A fitted model's guesses for possibly hypothetical materials.

[ML-r2SCAN] BaNi4P2RuPt15 (space group P-62m): interband imaginary permittivity ε″ at 0.75 eV = 71
[ML-r2SCAN] BaPd2AsSn (space group I-4m2): interband imaginary permittivity ε″ at 0.75 eV = 32.4
[ML-r2SCAN+rVV10] Ge2Se (space group P21/m): interband imaginary permittivity ε″ at 0.75 eV = 4.67
[ML-r2SCAN] YCu8V3 (space group C2/m): interband imaginary permittivity ε″ at 0.75 eV = 54
[ML-r2SCAN] Ba2Ag4In3Ga (space group P-4m2): interband imaginary permittivity ε″ at 0.75 eV = 42.8
[ML-r2SCAN] NiPtAuSn (space group F-43m): interband imaginary permittivity ε″ at 0.75 eV = 13.3
[ML-r2SCAN] Pd8Ag2Al (space group C2/m): interband imaginary permittivity ε″ at 0.75 eV = 60
[ML-r2SCAN] Zr4Ta3V6MoRu2 (space group P-3m1): interband imaginary permittivity ε″ at 0.75 eV = 65